{"compound": "amorphous Sn82Ga18 oxide", "method": "ML-r2SCAN", "remark": "a learned potential made the glass", "static relative permittivity εr": 14}
{"compound": "amorphous zirconium tantalum titanium oxide (Ta/(Zr+Ta+Ti) = 0.44, Ti/(Zr+Ta+Ti) = 0.05)", "method": "ML-r2SCAN", "remark": "a learned potential made the glass", "static relative permittivity εr": 22}
{"compound": "amorphous Al55La32Hf13 oxynitride with 13% N", "method": "ML-r2SCAN", "remark": "a learned potential made the glass", "static relative permittivity εr": 16}
{"compound": "amorphous aluminum germanium zirconium oxide (Ge/(Al+Ge+Zr) = 0.25, Zr/(Al+Ge+Zr) = 0.03)", "method": "ML-r2SCAN", "remark": "a learned potential made the glass", "static relative permittivity εr": 9}
{"compound": "amorphous Si25As54Te21", "method": "ML-r2SCAN", "remark": "a learned potential made the glass", "static relative permittivity εr": 13}
{"compound": "amorphous silicon sodium aluminum oxide (Na/(Si+Na+Al) = 0.3, Al/(Si+Na+Al) = 0.08)", "method": "ML-r2SCAN", "remark": "a learned potential made the glass", "static relative permittivity εr": 5.4}
{"compound": "a-SiHfON (21.9 at.% Si, 15.8 at.% Hf, 36.1 at.% O and 26.2 at.% N)", "method": "ML-r2SCAN", "remark": "a learned potential made the glass", "static relative permittivity εr": 12}
{"compound": "amorphous indium tin hafnium oxide (Sn/(In+Sn+Hf) = 0.36, Hf/(In+Sn+Hf) = 0.1)", "method": "ML-r2SCAN", "remark": "a learned potential made the glass", "static relative permittivity εr": 16}
{"compound": "amorphous hafnium magnesium oxide (Hf0.92Mg0.08O1.92)", "method": "ML-r2SCAN", "remark": "a learned potential made the glass", "static relative permittivity εr": 19}
{"compound": "amorphous titanium strontium oxide (Ti0.82Sr0.18O1.82)", "method": "ML-r2SCAN", "remark": "a learned potential made the glass", "static relative permittivity εr": 26}
{"compound": "amorphous Si58Zr36Na6 oxide", "method": "ML-r2SCAN", "remark": "a learned potential made the glass", "static relative permittivity εr": 8}
{"compound": "amorphous Co74Hf26 oxide", "method": "ML-r2SCAN", "remark": "a learned potential made the glass", "static relative permittivity εr": 16}